Q: What does ML-DFT (r2SCAN) give for Gd6Nb9Mo6As6N8 [P-6m2]?
A: The modulus of elasticity in shear is 98 GPa.

Task: estimate the ML-r2SCAN+U result for Cu2GeO4 [I41/amd].
Answer: modulus of elasticity in shear 54 GPa

Task: estimate the ML-r2SCAN+rVV10 result for SrCa7Te12Pb4 [P1].
Answer: modulus of elasticity in shear 22.8 GPa

Task: estimate the ML-DFT (r2SCAN) result for Al3Ge4IrPt3 [P-6m2].
Answer: modulus of elasticity in shear 55 GPa